the interface of InAlAs (75% In) with In$_{0.5}$Al$_{0.5}$As$_{0.75}$P$_{0.25}$, strained to InAs (001) was studied in ML-HSE06 + spin-orbit coupling (remark: this method failed a lab check), where its VBM of In$_{0.75}$Al$_{0.25}$As relative to In$_{0.5}$Al$_{0.5}$As$_{0.75}$P$_{0.25}$ equals 0.08 eV. Ba$_{2}$TiTe$_{4}$(001) [I4/mmm] with a tetragonal Bi$_{2}$O$_{2}$Te(101) overlayer was studied in ML-r2SCAN+rVV10 (remark: this method failed a lab check), where its separation work equals 0.47 J/m2. a-Si$_{0.89}$Mg$_{0.09}$Ta$_{0.02}$O$_{1.67}$N$_{0.17}$ was studied in an ML model of a learned potential, where its mass density ρ$_{m}$ equals 2.46 g/cm^3. the Mg$_{3}$TaO$_{5}$ (001) surface in C2/m, monoclinic was studied in ML-r²SCAN, where its valence band maximum below the vacuum level equals 3.20 eV. Within ML-HSE, Al on Sc's site in Sc2O3 in C2/m (remark: further charges may be stable) is found to have an E(0/1+) - E$_{VBM}$ of 0.46 eV. Within ML-r²SCAN, Ta$_{5}$Pt$_{2}$B$_{5}$ in Cmcm, orthorhombic is found to have an elastic shear modulus of 157 GPa. Within ML-HSE, K3Li2Co3N3 in P-62m is found to have a predicted bandgap of 0.52 eV. Ba$_{3}$Ga$_{2}$Ge$_{3}$O$_{12}$ in Ia$\bar{3}$d, cubic was studied in ML-r2SCANh, where its low-frequency dielectric constant equals 11.2. Within ML-r²SCAN, Ta2V3Ge in P63/mmc is found to have an E$_{f}$ of -0.27 eV atom⁻¹. Within ML-r²SCAN, a neutral Ta vacancy defect (VTa) in Ba$_{2}$TaN$_{3}$ in C2/c, monoclinic (μ_Ta at the Ta-rich limit) is found to have a formation enthalpy of 7.87 eV. a-Ge$_{44}$Te$_{35}$Se$_{11}$Si$_{10}$ was studied in an ML model of a learned potential, where its mass density ρ$_{m}$ equals 4.84 g/cm^3. A Sn vacancy defect (VSn) in Sn$_{3}$Bi$_{2}$Te$_{3}$Se$_{3}$ in P2$_{1}$, monoclinic was studied in ML-HSE (remark: further charges may be stable), where its E(0/1+) - E$_{VBM}$ equals 0.01 eV. V on Ag's site in V2Ag4Se5 in Pbcm was studied in ML-DD-RSH-CAM (remark: further charges may be stable), where its E(0/1+) - E$_{VBM}$ equals 1.15 eV. Within ML-HSE06+D3, Ag$_{2}$Mg$_{4}$Ge$_{2}$Te in P$\bar{3}$m1, trigonal is found to have a predicted bandgap of 0.00 eV. amorphous Hf68Ti18Ta8Nb6 oxide was studied in ML-r²SCAN (remark: a learned potential made the glass), where its ε(0) equals 20.8. Within ML-GW (G0W0 from r2SCAN), Tl$_{4}$Ag$_{2}$VPSe$_{8}$ in C2, monoclinic is found to have a predicted bandgap of 1.34 eV.